Estimates for ideal, clean interfaces

| compound | theory | remark | work of separation [J/m²] |
|---|---|---|---|
| NiAl(110)/MoSi₂(110) (molybdenum disilicide structure) interface | estimated r2SCAN+rVV10 | this method has passed no lab check, and failed one on pairs that react | 3.4 |
| film of I4̄2m Zr₃GeO₈(001) on P4/nmm CaHBr(001) | estimated r2SCAN+rVV10 | - | 0.3 |
| film of P6/mmm LaGa₂(0001) on Cmcm TiSi₂(010) | estimated r2SCAN+rVV10 | - | 3 |
| film of P6/mmm NbAu₂(112̄0) on R32 Ni₃S₂(101̄1) | estimated r2SCAN+rVV10 | - | 2.3 |
| P213 PdGa(110) on I4/mcm Nb5Si3(100) | estimated r2SCAN+rVV10 | - | 3.4 |
| film of P6₃/mmc BaAgSb(112̄0) on Pnnm CaCl₂(110) | estimated r2SCAN+rVV10 | - | 0.4 |
| CuZn(110)/Ti-terminated Ti₂AlN(0001) (211 MAX structure) interface | estimated r2SCAN+rVV10 | this method has passed no lab check, and failed one on pairs that react | 4.2 |
| film of Cmcm Ta₃N₅(001) on P3̄m1 Cs₂PtC₂(101̄0) | estimated r2SCAN+rVV10 | - | 0.9 |
| film of Pnma PdSi(011) on Immm Rb₂PtS₂(001) | estimated r2SCAN+rVV10 | this method failed a lab check: work of separation | 0.5 |
| film of I4̄2d AgGaTe₂(110) on Fm3̄m MgS(100) | estimated r2SCAN+rVV10 | - | 0.2 |
| film of R3̄m LiPb(112̄0) on Im3̄m Mo(111) | estimated r2SCAN+rVV10 | - | 2.2 |
| film of R3̄c NdAlO₃(101̄1) on P3̄1m PbSb₂O₆(112̄0) | estimated r2SCAN+rVV10 | - | 1.8 |
| film of Fm3̄m GeTe(100) on Fm3̄m PrN(100) | estimated r2SCAN+rVV10 | - | 0.7 |
| Fd-3m YIr2(111) on Pm-3m MgAg(110) | estimated r2SCAN+rVV10 | - | 2.9 |
| film of F4̄3m NiMnSb(111) on R3̄m PdCoO₂(011̄5) | estimated r2SCAN+rVV10 | - | 3.9 |
| Fd-3m C(111) on R-3m NaScO2(10-14) | estimated r2SCAN+rVV10 | - | 0.8 |
| film of Fm3̄m LaSb(100) on C2/c SrGa₄O₇(001) | estimated r2SCAN+rVV10 | this method failed a lab check: work of separation | 1.1 |
| film of I4/mmm TaNi₂(001) on P1̄ HfZrO₄(110) [baddeleyite (110)] | estimated r2SCAN+rVV10 | this method failed a lab check: work of separation | 1.6 |
| film of R3m MoS₂(0001) on R3̄m Ba₃P₂O₈(0001) | estimated r2SCAN+rVV10 | - | 0.3 |
| film of Pm3̄n Nb₃Te(111) on Cmcm ZrSi(001) | estimated r2SCAN+rVV10 | - | 3 |
| film of F4̄3m ScPtSb(100) on P6₂22 CrSi₂(101̄0) | estimated r2SCAN+rVV10 | - | 2.6 |
| film of Fm3̄m Pt(111) on I4̄2d CuGaS₂(103) | estimated r2SCAN+rVV10 | this method failed a lab check: work of separation | 2 |
| film of C2/m TaAs₂(201̄) on Cmcm YSi(111) | estimated r2SCAN+rVV10 | - | 2.3 |
| Nb(110)/PdSi(111) (MnP structure) interface | estimated r2SCAN+rVV10 | this method has passed no lab check, and failed one on pairs that react | 3.8 |
| film of P4/mmm SrNb₄O₆(001) on Fm3̄m NbN(100) | estimated r2SCAN+rVV10 | - | 1.3 |
| film of Fd3̄m MgCu₂(100) on Ibam Na₃AgO₂(001) | estimated r2SCAN+rVV10 | this method failed a lab check: work of separation | 1.2 |
| film of P6₃/mmc NiSb(0001) on Fm3̄m PbTe(111) | estimated r2SCAN+rVV10 | this method failed a lab check: work of separation | 1.6 |
| P63mc MoN(11-20) on R-3m Sr3V2O8(0001) | estimated r2SCAN+rVV10 | this method failed a lab check: work of separation | 1.9 |
| Hf(0001)/TaN-terminated Ta₂N(101̄1) (ε-Fe2N structure) interface | estimated r2SCAN+rVV10 | this method has passed no lab check, and failed one on pairs that react | 3.8 |
| film of P6₃/mmc Tm(0001) on Fm3̄m NaCl(100) | estimated r2SCAN+rVV10 | this method failed a lab check: work of separation | 0.5 |
| film of Fm3̄m NbN(100) on P6₃/mmc Co(101̄0) | estimated r2SCAN+rVV10 | - | 2.6 |
| film of P4₂/mnm TaO₂(101) on Fm3̄m PtSn₂(110) | estimated r2SCAN+rVV10 | - | 1.2 |